These calculated values have been blurred a little, so none is exact

| crystal | space group | case | functional | remark | result |
|---|---|---|---|---|---|
| 4H-SiC | - | sulfur substituting for carbon paired with sulfur substituting for carbon | approximate HSE | - | binding energy for $\mathrm{S_{C}}^{1+}$ + $\mathrm{S_{C}}^{1+}$ → ($\mathrm{S_{C}}$–$\mathrm{S_{C}}$)$^{2+}$ (positive if bound) -0.25 eV |
| wurtzite ZnO | #186 | sodium substituting for zinc paired with sulfur substituting for oxygen | approximate HSE | a level of Na_Zn may be missing | binding energy for neutral defects (positive if bound) 0.51 eV |
| m-HfO$_{2}$ | - | scandium substituting for hafnium paired with yttrium substituting for hafnium | approximate HSE | the host may rearrange around Sc_Hf–Y_Hf(+2); the host may rearrange around Sc_Hf–Y_Hf(+1) | (2+/1+) charge transition level below the CBM 5.26 eV |
| HfZrO$_{4}$ | #7 | tantalum substituting for hafnium paired with yttrium substituting for hafnium, alloy in an ordered configuration | approximate HSE | some electrons of Ta_Hf–Y_Hf(-4) may be the host's own | (1-/4-) charge transition level above the VBM 5.65 eV |
| monoclinic ZrO$_{2}$ | #14 | calcium substituting for zirconium paired with germanium substituting for zirconium | approximate HSE | the host may rearrange around Ca_Zr–Ge_Zr(0) | (0/2-) charge transition level above the VBM 1.43 eV |
| alpha-Al2O3 | R-3c | Y on Al's site next to Zn on Al's site | approximate HSE | - | binding energy for $\mathrm{Y_{Al}}^{0}$ + $\mathrm{Zn_{Al}}^{0}$ → ($\mathrm{Y_{Al}}$–$\mathrm{Zn_{Al}}$)$^{0}$ (positive if bound) 0.7 eV |
| rocksalt TiC | - | interstitial fluorine diffusion | approximate r²SCAN | - | barrier to long-range migration in three dimensions 4.87 eV |
| diamond cubic Si | #227 | substitutional boron paired with a lattice vacancy | approximate HSE | - | (0/1-) charge transition level above the VBM 0.91 eV |
| h-BN | #194 | boron vacancy paired with a nitrogen vacancy | approximate HSE | the host may rearrange around v_B–v_N(-2) | (1-/2-) charge transition level above the VBM 4.31 eV |
| beta-Ga$_{2}$O$_{3}$ | #12 | carbon substituting for oxygen paired with hydrogen in an interstitial position | approximate HSE | - | (3+/1+) charge transition level above the VBM 2.47 eV |
| ZrSiO$_{4}$ | #141 | yttrium substituting for zirconium paired with an oxygen vacancy | approximate HSE | - | binding energy for Fermi level at the host's own trapped electron's level (positive if bound) -0.51 eV |
| LaAlO3 | R-3c | As migration by the interstitial mechanism, rhombohedral, charge -1 | approximate r²SCAN | r2SCAN's barrier changed by -0.35 eV from the smaller supercell to the larger, so it may not be converged in the cell's size | barrier to long-range migration in three dimensions 0.77 eV |